{"compound": "RuRh4Ga5", "space_group": "P4/mmm", "method": "ML-DFT (r2SCAN)", "bulk modulus [GPa]": 216}
{"compound": "strontium scandate", "space_group": "Pnma", "system": "(100) facet", "method": "an ML model of the study of adsorption in HSE06 (starting from r2SCAN's structures)", "adsorption energy of H by HSE06 [eV]": 0.53}
{"compound": "junction between PbHfO₃ and NaSbO₃ grown on KTa₀.₅Nb₀.₅O₃(001)", "method": "an ML model of a dielectric-dependent hybrid + spin-orbit coupling", "remark": "this method failed a lab check", "electron barrier from the first layer into the second [eV]": -1.64}
{"compound": "β-Ba₂TiO₄ (001) on cubic SiGe (110)", "method": "ML-r2SCAN+rVV10 with HSE06 band edges", "valence offset (film less substrate) [eV]": -2.95}
{"compound": "GdHfNbO6", "space_group": "P21/c", "method": "ML-hybrid DFT (HSE06)", "predicted band gap [eV]": 5.29}
{"compound": "IrPTe", "space_group": "Pmm2", "system": "300 K", "method": "ML-DFT (r2SCAN)", "isotopically pure lattice thermal conductivity [W/(m K)]": 36}
{"compound": "CaMg2 on ZnO(0001)", "method": "ML-r2SCAN with HSE06 band edges", "remark": "this method failed a lab check", "electron barrier [eV]": -0.23}
{"compound": "Y₂Mn₃Zn₂Ga₂Ir", "space_group": "P6̄m2", "system": "(101̄1) facet", "method": "ML-r2SCAN+rVV10", "surface energy [J/m²]": 1.65}
{"compound": "C₈H₆AgN₃O₂", "space_group": "P2₁/c", "method": "ML-r2SCAN+rVV10", "hole mass [m_e]": 5.8}
{"compound": "Li₂Nb₄O₁₁", "space_group": "R3̄c", "method": "ML-DFT (r2SCAN)", "predicted band gap [eV]": 3.34}
{"compound": "Gd₃CoAlS₇", "space_group": "P6₃", "method": "ML-hybrid DFT (HSE06)", "predicted band gap [eV]": 2.12}
{"compound": "Cs₂Cd₂Po₂S", "space_group": "C2/m", "method": "ML-hybrid DFT (HSE06)", "predicted band gap [eV]": 1.77}
{"compound": "IrTe₂/single-layer Bi₂Se₃", "method": "ML-r2SCAN+rVV10", "unrelaxed work of separation [J/m²]": 0.29}
{"compound": "magnesium iodate", "space_group": "Pa3̄", "method": "ML-DFT (r2SCAN)", "mean electron effective mass [electron masses]": 1.79}
{"compound": "amorphous HfO₂/crystalline WZrN₂ interface", "method": "ML-DFT (r2SCAN)", "remark": "a learned potential made the glass", "unrelaxed work of separation [J/m²]": 1.49}
{"compound": "Zr₃Rh₄Ge₂", "space_group": "P6̄2m", "system": "paired Rh-on-Ge and Ge-on-Rh antisites, charge: 0", "method": "ML-DFT (r2SCAN)", "energy to exchange two nearby atoms [eV]": 1.49}